Wherever a method is named below, the value is a machine-learned estimate of what it would give, not a calculation or measurement. Some random noise has been added.

Our ML-HSE06 estimate of the pairing energy (neutral pair from neutral constituents, positive = bound) for C_Al-Al_i in θ-alumina is 3.6 eV.
The total neutral-cluster binding energy that ML-HSE06 assigns to the Sn2BV cluster in α-Ge is about 1.48 eV.
As for silver(001) deposited over S at 0.25 monolayer coverage on olivine-type beryllium aluminate (100) (remark: this method failed a lab check: a work of adhesion's change between two substrates), the relaxed adhesion energy (work per area to split the interface, minimized over which surface keeps the impurity) with ML-r2SCAN+rVV10 comes out at 1.3 J m⁻².
Method: ML-HSE06; property: association energy (positive = bound) for neutral defects; structure: the Te–C complex (Te_As–C_As) in B3 aluminum arsenide; value: 2.0 eV.
